Output of a DFT surrogate for real and hypothetical materials (not simulated directly)

cesium potassium cadmium fluoride (CsKCd2F6) in No. 123, (112) facet by ML-r²SCAN => ionization energy 7.12 eV
CsLiN2O5 in No. 4, (001) facet by ML-r²SCAN => ionization energy 5.67 eV
Ca3MgO4 in Cm, (010) surface by ML-r²SCAN => ionization energy 4.13 eV
indium aluminum nitride (In2AlN3) in No. 8, (110) facet by ML-r²SCAN => ionization energy 5.43 eV
In3LiSb2Se2 in No. 115, (001) facet by ML-r²SCAN => ionization energy 4.62 eV
CuInP4Si2 in No. 82, (100) facet by ML-r²SCAN => ionization energy 5.10 eV
SrSn5O11 in P21/c, (10-2) surface by ML-r²SCAN => ionization energy 6.52 eV
Ca2O10PtSiSn3 in No. 9, (310) facet by ML-r2SCAN+rVV10 => ionization energy 4.97 eV
As2B11P5Si2 in No. 2, (01-1) facet by ML-r2SCAN+rVV10 => ionization energy 5.32 eV
zinc niobium telluride (Zn3Nb2Te8) in No. 64, (110) facet by ML-r²SCAN => ionization energy 5.09 eV
barium lanthanum indium selenide (Ba2LaInSe5) in No. 36, (110) facet by ML-r2SCAN+rVV10 => ionization energy 5.05 eV
gold neptunium telluride (AuNpTe2) in No. 14, (100) facet by ML-r²SCAN => ionization energy 4.93 eV
B11C12N9 in P-6m2, (0001) surface by ML-r²SCAN => ionization energy 4.83 eV
AsIn3S2 in No. 51, (011) facet by ML-r²SCAN => ionization energy 5.16 eV
Sr4Se3S in P4/mmm, (113) surface by ML-r²SCAN => ionization energy 4.68 eV
lithium beryllium aluminum sulfide (LiBe2AlS4) in No. 121, (001) facet by ML-r²SCAN => ionization energy 6.04 eV
thallium magnesium chloride (Tl4MgCl6) in No. 229, (100) facet by ML-r2SCAN+rVV10 => ionization energy 6.00 eV
barium iodide (BaI2) in No. 164, (0001) facet by ML-r2SCAN+rVV10 => ionization energy 7.14 eV
LiCuGa2S4 in I-42m, (102) surface by ML-r²SCAN => ionization energy 5.37 eV
O4SeSi in No. 62, (110) facet by ML-r2SCAN+rVV10 => ionization energy 7.85 eV
stannite BeCu2S4Sn, (105) facet by ML-r²SCAN => ionization energy 5.37 eV
In3PO7 in P21/m, (12-1) surface by ML-r²SCAN => ionization energy 7.07 eV
rubidium cadmium tin oxide (Rb4Cd3SnO7) in No. 36, (100) facet by ML-r²SCAN => ionization energy 3.68 eV
Ge6Mg4N12S in No. 217, (100) facet by ML-r²SCAN => ionization energy 4.75 eV